Estimates, from a fitted model

# ML-estimated Vickers hardness [GPa]; ML-estimated heat of formation [eV per atom]; ML-estimated thermal conductivity [W m⁻¹ K⁻¹]; ML-estimated highest zone-center phonon frequency [cm⁻¹]
SrSmCu₀.₉₅Tl₀.₀₅S₃ is 2.7 -1.90 1.26 288
CoBi is 3.9 0.10 15.9 235
TmHf2S is 4.9 -1.08 15.6 297
KCu₂Ge₂ is 3.2 -0.13 39.9 234
Sm₂Se₂O₇ is 3.9 -2.42 2.15 807
SrAl₂S₄ (space group Fddd, no. 70) is 2.6 -1.74 2.42 507
FeGe5 is 4.8 -0.01 8.9 282
Sr₂.₇₁La₀.₂₉Sn₀.₇Bi₂.₃Se₈ (space group Pnma, no. 62) is 1.3 -1.16 0.421 212